These calculated values have been blurred a little, so none is exact

When the +2 state of interstitial Ta atoms in Si3N4 (β-phase, unpaired electrons: 3) is calculated with approximate r2SCAN, the migration enthalpy (along [0 0 1]) is 2.05 eV.
We ran approximate HSE06 on N(i) carrying total charge 0 in C (diamond-cubic, unpaired electrons: 1) and found that its long-range migration barrier (in all three dimensions) is 2.05 eV.
When Sn(i), q = +4 in GaN (wurtzite) is calculated with approximate r2SCAN (remark: In r2SCAN a form with the displaced host atom further from the guest, or the host further rearranged, lies up to 0.5 eV below the lowest compact form), the hopping barrier for long-range diffusion (within the (0 0 1) plane) is 1.88 eV.
When the +2 state of Ni_int in La2O3 (P-3m1) (hexagonal, unpaired electrons: 2) is calculated with approximate HSE06 (remark: The lowest form's or the saddle's largest moves, in the smaller cell and then in HSE06, add up to over 0.8 Å, so HSE06's value is less sure), the migration barrier (within the (0 0 1) plane) is 0.8 eV.